Machine-learning estimates, not calculations

Formula	Functional	Remark	Result
tetragonal molybdenum disilicide (101) on a cubic boron phosphide (111)B substrate	estimated r²SCAN+rVV10	this method failed a lab check: work of separation	work of interfacial separation 2.31 J/m2
hexagonal zirconium(10-11) on a cubic YPd3(111) substrate	estimated r²SCAN+rVV10	-	work of interfacial separation 3.36 J/m2
lanthanum(001) on rock salt-type tantalum nitride (001)	estimated r²SCAN+rVV10	this method has passed no lab check, and failed one on pairs that react	work of separation (WoS) 1.99 J/m2
cubic MgAu(100) on a cubic strontium sulfide (100) substrate	estimated r²SCAN+rVV10	this method failed a lab check: work of separation	work of interfacial separation 0.75 J/m2
orthorhombic V2B3(111) on a hexagonal tantalum digermanide (10-11) substrate	estimated r²SCAN+rVV10	-	work of interfacial separation 2.93 J/m2
cubic TmTl(110) on a cubic lanthanum nitride (100) substrate	estimated r²SCAN+rVV10	this method failed a lab check: work of separation	work of interfacial separation 1.36 J/m2
cubic iridium(110) on a tetragonal copper zinc germanium sulfide (110) substrate	estimated r²SCAN+rVV10	this method failed a lab check: work of separation	work of interfacial separation 1.97 J/m2
sodium(110) on beryllium aluminate (101)	estimated r²SCAN+rVV10	this method failed a lab check: a work of adhesion's change between two substrates	work of separation (WoS) 0.92 J/m2
Na(110) on MgTiO3(10−14) (ilmenite structure)	estimated r²SCAN+rVV10	this method failed a lab check: a work of adhesion's change between two substrates	work of separation (WoS) 0.65 J/m2
hexagonal Ta2GaC(0001) on a tetragonal tin(100) substrate	estimated r²SCAN+rVV10	-	work of interfacial separation 3.22 J/m2
Fd-3m YPt2(110) on R-3m SrCN2(01-12)	estimated r²SCAN+rVV10	this method failed a lab check: work of separation	work of interfacial separation 1.19 J/m2
hexagonal osmium(10-10) on a tetragonal tantalum dioxide (101) substrate	estimated r²SCAN+rVV10	-	work of interfacial separation 3.56 J/m2
hexagonal zinc oxide (11-20) on an orthorhombic lanthanum scandate (001) substrate	estimated r²SCAN+rVV10	-	work of interfacial separation 1.57 J/m2
silver(111) on C49-type titanium disilicide (010)	estimated r²SCAN+rVV10	this method has passed no lab check, and failed one on pairs that react	work of separation (WoS) 2.35 J/m2
Fm-3m PtSn2(111) on Fm-3m ZrB12(111)	estimated r²SCAN+rVV10	-	work of interfacial separation 1.76 J/m2
cubic HoMg(110) on a hexagonal NdGa2(0001) substrate	estimated r²SCAN+rVV10	-	work of interfacial separation 2.36 J/m2
hexagonal ruthenium(0001) on a tetragonal barium titanate (100) substrate	estimated r²SCAN+rVV10	this method failed a lab check: work of separation	work of interfacial separation 1.96 J/m2
tetragonal Cr5B3(001) on a hexagonal PtSb(10-10) substrate	estimated r²SCAN+rVV10	-	work of interfacial separation 3.29 J/m2
hexagonal pentatitanium trisilicide (0001) on a hexagonal tungsten carbide (11-20) substrate	estimated r²SCAN+rVV10	-	work of interfacial separation 4.2 J/m2
tetragonal Ta2Se(001) on a hexagonal zirconium monotelluride (10-10) substrate	estimated r²SCAN+rVV10	-	work of interfacial separation 0.35 J/m2
cubic PdCu3(100) on a cubic zirconia(111) substrate	estimated r²SCAN+rVV10	this method failed a lab check: work of separation	work of interfacial separation 1.13 J/m2
trigonal CaZn2As2(10-11) on a cubic sodium bromide (100) substrate	estimated r²SCAN+rVV10	-	work of interfacial separation 0.39 J/m2
tetragonal Cu2CdGeTe4(001) on a cubic cadmium selenide (100) substrate	estimated r²SCAN+rVV10	-	work of interfacial separation 1 J/m2
cubic neodymium monoselenide (100) on a cubic rhodium(111) substrate	estimated r²SCAN+rVV10	-	work of interfacial separation 2.88 J/m2
hafnium(0001) on graphite-type carbon(0001)	estimated r²SCAN+rVV10	this method failed its lab check	work of separation (WoS) 1.07 J/m2
zinc(0001) on anatase-type titanium dioxide (101)	estimated r²SCAN+rVV10	this method failed a lab check: a work of adhesion's change between two substrates	work of separation (WoS) 0.57 J/m2
Cd(0001) on YOF(0001) (rhombohedral oxyfluoride structure)	estimated r²SCAN+rVV10	this method failed a lab check: a work of adhesion's change between two substrates	work of separation (WoS) 0.38 J/m2
cubic nickel disilicide (111) on an orthorhombic silver thiophosphate (010) substrate	estimated r²SCAN+rVV10	this method failed a lab check: work of separation	work of interfacial separation 1.17 J/m2
hexagonal Ta2GaC(0001) on a cubic NbIr3(111) substrate	estimated r²SCAN+rVV10	-	work of interfacial separation 5.92 J/m2
cubic TiRu(110) on a tetragonal zirconium trialuminide (101) substrate	estimated r²SCAN+rVV10	-	work of interfacial separation 3.78 J/m2
orthorhombic chromium monoboride (021) on a cubic nickel(100) substrate	estimated r²SCAN+rVV10	-	work of interfacial separation 6.05 J/m2
Au(111) on Mo2B(101) (CuAl2 structure)	estimated r²SCAN+rVV10	this method has passed no lab check, and failed one on pairs that react	work of separation (WoS) 3.2 J/m2